Machine-learning estimates for materials that may not exist (not simulated directly):

When Hf2Pt9Zn (P4/mmm) is calculated with ML-DFT-r2SCAN, the rigidity modulus is 97 GPa. We ran ML-DFT-r2SCAN on Rb2Se2O5 (P21/m) and found that its rigidity modulus is 10.2 GPa. We ran ML-r2SCAN+U+rVV10 on MgNiCo5F12 (P1) and found that its rigidity modulus is 29.3 GPa. When Mg2SiGe3Pt14 (P3) is calculated with ML-r2SCAN+rVV10, the rigidity modulus is 60 GPa. When Ca2Au3AgAl4 (P-4m2) is calculated with ML-DFT-r2SCAN, the rigidity modulus is 26.1 GPa. We ran ML-r2SCAN+rVV10 on C10H12ZnN10O4Se2 (P-1) and found that its rigidity modulus is 7.0 GPa. When Sr9Hg17CdO27 (R3m) is calculated with ML-DFT-r2SCAN, the rigidity modulus is 14.1 GPa. When Sn4Bi3P (Cmmm) is calculated with ML-r2SCAN+rVV10, the rigidity modulus is 24.3 GPa. When Al4In9Ga3O24 (C2/m) is calculated with ML-DFT-r2SCAN, the rigidity modulus is 75 GPa. We ran ML-r2SCAN+rVV10 on Y8BiIn5 (R3) and found that its rigidity modulus is 30.6 GPa. When Hf9Zr4As (P63/mmc) is calculated with ML-DFT-r2SCAN, the rigidity modulus is 56 GPa. When Sc3PdAg2 (P4/mmm) is calculated with ML-DFT-r2SCAN, the rigidity modulus is 35.0 GPa. We ran ML-DFT-r2SCAN on Nb6Sb5Mn (Immm) and found that its rigidity modulus is 58 GPa. We ran ML-r2SCAN+rVV10 on CdAlSbSe (Pca21) and found that its rigidity modulus is 22.0 GPa. We ran ML-DFT-r2SCAN on Ca6SiGeO10 (I4/mcm) and found that its rigidity modulus is 65 GPa. We ran ML-DFT-r2SCAN on Lu4GaTe3 (P2/c) and found that its rigidity modulus is 39.0 GPa. When Fe2Ru3MoSn2 (P-4m2) is calculated with ML-DFT-r2SCAN, the rigidity modulus is 90 GPa. We ran ML-r2SCAN+rVV10 on CaZnTe2Pb2O12 (P21) and found that its rigidity modulus is 54 GPa. We ran ML-r2SCAN+rVV10 on Mg5Al2Te2P4 (Fddd) and found that its rigidity modulus is 26.3 GPa. We ran ML-r2SCAN+U on Na2Pd3O5 (Amm2) and found that its rigidity modulus is 42.2 GPa. We ran ML-r2SCAN+rVV10 on C3H7KN8O4 (P-1) and found that its rigidity modulus is 9.2 GPa. When Cs6Sc3CdP3S16 (P63mc) is calculated with ML-DFT-r2SCAN, the rigidity modulus is 11.6 GPa. We ran ML-DFT-r2SCAN on AgPb3 (Pm-3m) and found that its rigidity modulus is 8.8 GPa. When Cu3Ag4BiOF15 (I4/m) is calculated with ML-DFT-r2SCAN, the rigidity modulus is 23.3 GPa. We ran ML-DFT-r2SCAN on C3YN4 (P63/mmc) and found that its rigidity modulus is 23.0 GPa. When Fr2MgF4 (I4/mmm) is calculated with ML-r2SCAN+rVV10, the rigidity modulus is 18.4 GPa. When WRhPt4 (Pmmm) is calculated with ML-DFT-r2SCAN, the rigidity modulus is 120 GPa. We ran ML-DFT-r2SCAN on Ag2InGaTe3S (P1) and found that its rigidity modulus is 15.6 GPa. When Cr2Ga2TeS (Pmna) is calculated with ML-DFT-r2SCAN, the rigidity modulus is 30.6 GPa. When C13H14N6O6 (P-1) is calculated with ML-r2SCAN+rVV10, the rigidity modulus is 6.5 GPa. We ran ML-r2SCAN+rVV10 on Sn4Se4Br (P-3m1) and found that its rigidity modulus is 12.8 GPa. We ran ML-DFT-r2SCAN on ScZrZnAl (P4mm) and found that its rigidity modulus is 47.2 GPa.